## Ir(100)–TiS3 monolayer interface
ML-r²SCAN+rVV10 results
work per unit area to rigidly separate the interface: 3.1 J/m^2

## interface of SrxCa1−xSnO3 (x = 0.5) with NaTaO3, pseudomorphic on SrZrO3(001)
an ML model of a dielectric-dependent hybrid + SOC results
remark: this method failed a lab check
VBO (Sr0.5Ca0.5SnO3 − NaTaO3): -0.6 eV

## MgHfAlCo3 (space group P3m1)
ML-r²SCAN results
bulk modulus B: 133 GPa

## film of Au(001) on C40-structured NbSi2(0001)
ML-r²SCAN+rVV10 results
remark: this method failed a lab check
interfacial cleavage energy: 2.8 J/m^2